These calculated values have been blurred a little, so none is exact.

Q: What is the approximate r²SCAN upper bound on the 3D migration barrier for diffusion of the Y_{Hf}-V_{Hf} complex in monoclinic hafnium(IV) oxide (5- charge state) (remark: The guest and the vacancy have formal charges of one sign, so they may repel, and be kept together only by the definition)? A: about 4.23 eV.
In approximate r²SCAN, the upper bound on the 3D migration barrier associated with Sn migration by the vacancy mechanism in Ti (P63/mmc, hcp, on Ti's site, paired with a vacancy of Ti) is about 1.26 eV.
Entry for N migration by the vacancy mechanism in InGaAs2 (P-4m2, ordered zinc-blende, on As's site, paired with a vacancy of As, charge +1): approximate r²SCAN upper bound on the 3D migration barrier = 3.07 eV.
The upper limit of the migration energy within the (0 0 1) plane that approximate r²SCAN assigns to Cl migration by the vacancy mechanism in Al2O3 (C2/m, θ-phase, on O's site, paired with a vacancy of O, charge +1) (remark: At the highest saddle the closed shell isn't the lowest electronic state) is 5.51 eV.
The approximate r²SCAN data give the upper bound on the 3D migration barrier for phosphorus interstitial migration in θ-aluminum(III) oxide (5+ charge state) (remark: r2SCAN's barrier changed by +0.41 eV from the smaller supercell to the larger, so it may not be converged in the cell's size; In r2SCAN a form with the displaced host atom further from the guest, or the host further rearranged, lies up to 0.6 eV below the lowest compact form) as 3.65 eV.
What does approximate r²SCAN give for the upper bound on the 3D migration barrier of S migration by the interstitial mechanism in GaN (P63mc, wurtzite, charge 0)? 1.3 eV.
